Predictions of a model fitted to DFT for known or invented materials (not calculations).

Bi7Te3 (R3m, rhombohedral) was studied in ML-r2SCAN+rVV10, where its negative ratio of transverse to axial strain equals 0.283.
Within ML-DFT-r2SCAN, Y4Mg7Cu9 (F-43m, cubic) is found to have a negative ratio of transverse to axial strain of 0.322.
WRu3Zn2 (P4/mmm, tetragonal) was studied in ML-DFT-r2SCAN, where its negative ratio of transverse to axial strain equals 0.313.
Within ML-DFT-r2SCAN, Nb5Zn2 (I4/mmm, tetragonal) is found to have a negative ratio of transverse to axial strain of 0.373.
Within ML-DFT-r2SCAN, VMgRuAl (F-43m, cubic) is found to have a negative ratio of transverse to axial strain of 0.301.
VSr2 (I4/mcm, tetragonal) was studied in ML-DFT-r2SCAN, where its negative ratio of transverse to axial strain equals 0.272.
Within ML-DFT-r2SCAN, Ca4AsPS2 (P2/m, monoclinic) is found to have a negative ratio of transverse to axial strain of 0.225.
Within ML-DFT-r2SCAN, Sc2AlB2 (Cmmm, orthorhombic) is found to have a negative ratio of transverse to axial strain of 0.146.
LaRhPdSb2 (P4/nmm) was studied in ML-DFT-r2SCAN, where its negative ratio of transverse to axial strain equals 0.359.
La2Ni2AuMg3 (Amm2, orthorhombic) was studied in ML-DFT-r2SCAN, where its negative ratio of transverse to axial strain equals 0.314.
In5Mn7 (C2/m) was studied in ML-DFT-r2SCAN, where its negative ratio of transverse to axial strain equals 0.265.
Within ML-DFT-r2SCAN, Sc2TlRuO6 (P-1, triclinic) is found to have a negative ratio of transverse to axial strain of 0.315.
NaRuSn (P4/nmm) was studied in ML-DFT-r2SCAN, where its negative ratio of transverse to axial strain equals 0.278.
Sr2Mg4AlGa9Pd7 (Cm, monoclinic) was studied in ML-DFT-r2SCAN, where its negative ratio of transverse to axial strain equals 0.324.
VCr(PO4)2 (C2/m, monoclinic) was studied in ML-DFT-r2SCAN, where its negative ratio of transverse to axial strain equals 0.251.
Nb2Cr2C3 (R-3m, rhombohedral) was studied in ML-DFT-r2SCAN, where its negative ratio of transverse to axial strain equals 0.249.
Within ML-DFT-r2SCAN, ScZrBiP (P63mc, hexagonal) is found to have a negative ratio of transverse to axial strain of 0.263.
Rh5GeAl6 (Immm) was studied in ML-DFT-r2SCAN, where its negative ratio of transverse to axial strain equals 0.322.
RaAg2F4 (I41/a, tetragonal) was studied in ML-DFT-r2SCAN, where its negative ratio of transverse to axial strain equals 0.401.
Within ML-DFT-r2SCAN, Pd5Ni2Bi (I4/mmm, tetragonal) is found to have a negative ratio of transverse to axial strain of 0.361.
Within ML-DFT-r2SCAN, W3Ni2Rh3 (P42/mnm) is found to have a negative ratio of transverse to axial strain of 0.305.
ZrAlCu (P-62m) was studied in ML-DFT-r2SCAN, where its negative ratio of transverse to axial strain equals 0.256.
Sc6Au2OCl (P4/nmm, tetragonal) was studied in ML-DFT-r2SCAN, where its negative ratio of transverse to axial strain equals 0.281.
Mg3HfCu4 (I4/mmm, tetragonal) was studied in ML-DFT-r2SCAN, where its negative ratio of transverse to axial strain equals 0.283.